Rough figures, taken from calculations and perturbed at random.

In approximate HSE06 + spin-orbit coupling, the conduction-band offset (second layer minus the first layer) associated with AlP0.4375Sb0.5625/In0.75Ga0.25As0.3125P0.6875 on AlP0.4375Sb0.5625(001) is -0.48 eV.
The predicted (3+/2+) level relative to the valence band maximum for a defect pair of a N-site vacancy and a B dopant on an Al site in 2H-AlN (remark: B_Al–v_N can rearrange into a lower defect), using approximate r2SCAN, is 0.26 eV.
According to approximate r2SCAN, the ΔG$_{seg}$ (bulk → GB) for the Co impurity in Pt at T = 850 K equals -0.07 eV.
The predicted change in electron barrier height (ΔΦ$_{B}$,n) for As_Si at the a-Ti$_{0.50}$Si$_{0.50}$/Si contact (sample 11, plane 2, site 1, neighbours: 1 Ti, 4 Si), using approximate r2SCAN (VASP, relaxed), is about -0.06 eV.
